Estimates, from a fitted model

# ML-estimated thermal conductivity [W m⁻¹ K⁻¹]; ML-estimated bulk modulus [GPa]; ML-estimated Young's modulus [GPa]; ML-estimated formation energy [eV atom⁻¹]
CsTbTe₂ 1.17 28.9 42.4 -1.61
Ag₀.₂Li₀.₈Br 0.67 24.2 26.5 -1.54
K₂OBr₆ 0.56 12.8 14.1 -0.96
Bi₂S₂Se 1.02 43.2 55 -0.32
Mg2Sn0.88Si0.12 4.07 43.5 76 -0.25
KTl₂I₃ (R3̄, no. 148) 0.345 13.9 17.0 -0.94
Ba₂As₂CoP₂₀ 1.89 35.4 66 -0.35
Cd₀.₉₅Sr₀.₀₅H₂ 2.00 28.1 36.7 0.10
Nb2PdS6 13.0 51 63 -0.90
GaGeTe3 1.04 35.1 41.0 -0.27
SnPb₀.₉₅Tl₀.₀₅S₂ 0.56 34.5 46.8 -0.50
Co₅Li₂W₃Se₁₅ 2.54 34.1 44.9 -0.51
MgSnP2 7.8 63 74 -0.42
GeNb₂O₆ 2.62 130 159 -2.53
Zr0.71Y0.29O1.926 (Fm-3m) 2.39 168 228 -3.84
TbSnBiS₄ (P2₁, no. 4) 0.73 46.6 60 -1.09
Zn3GePdSe5S 1.23 47.2 61 -0.63
In7GaAs8 8.3 60 74 -0.30
Y₆W₃SeO₂₀ 2.65 144 153 -3.06
Cr₉H₈S 8.7 136 201 -0.12
Mn₂GaAgTe₄ 1.54 38.3 38.6 -0.40
Tb2Rb3I6Cl3 0.463 14.3 18.7 -1.93
Lu₂ZnS₅ 2.80 75 84 -1.78
Li₃La₂Br₉ 0.80 25.5 28.5 -2.10